Cs₂SrTe₂ (Ibam, #72), Mg at the Cs position (Mg_Cs) | ML-HSE06 hybrid DFT (remark: further charges may be stable) | transition level above valence band (0/-1) 2.75 eV